These calculated values have been blurred a little, so none is exact

Task: estimate the approximate HSE06 result for Sn_Ga-Ca_Ga in GaN.
Answer: pairing energy ((Ca_Ga-Sn_Ga)^0 from Ca_Ga^- + Sn_Ga^+, energy released on pairing) 0.49 eV

Q: What does approximate HSE06 give for C on O's site next to a vacancy of O in monoclinic ZrO2 in P21/c (remark: C_O–v_O(+8) is lower with its parts further apart; the host may rearrange around C_O–v_O(+8); C_O–v_O(+8) may not be converged; C_O(+6) may not be converged)?
A: The pairing energy (Fermi level at the host's own trapped hole's level, energy released on pairing) is -2.03 eV.